Properties predicted by machine learning for materials that may not exist

[ML-r2SCAN] Br2 H4 N1 Rb1 [I4_1/amd]: electron mass (along c) = 0.38 m_e
[ML-r2SCAN] SrHfGe3O9 [P-6c2]: electron mass (along c) = 0.42 m_e
[ML-r2SCAN] Cu2 La2 O2 Se1 Te1 [P-1]: electron mass (along c) = 1.05 m_e
[ML-r2SCAN+rVV10] Mg2TeSe4 [I4/m]: electron mass (along c) = 0.55 m_e
[ML-r2SCAN] Be3 Li2 Si2 [C2/m]: electron mass (along c) = 0.50 m_e
[ML-r2SCAN] Sr3Li12CrI6N5 [P-3]: electron mass (along c) = 4.9 m_e
[ML-r2SCAN+rVV10] Cd3Co2Se2S3 [P63mc]: electron mass (along c) = 4.0 m_e
[ML-r2SCAN+rVV10] Ca1 Cd1 Mg4 Te6 [P-1]: electron mass (along c) = 0.37 m_e